These calculated values have been blurred a little, so none is exact

{"compound": "m-HfO2", "system": "Ba on Hf's site next to interstitial Li", "method": "approximate HSE06", "remark": "the host may rearrange around Ba_Hf(0)", "binding energy (positive if they attract) (between neutral defects) [eV]": 4.53}
{"compound": "4H-SiC", "system": "As_Si-Cl_C pair", "method": "approximate HSE06", "transition level for +2/+1 relative to the VBM [eV]": 2.29}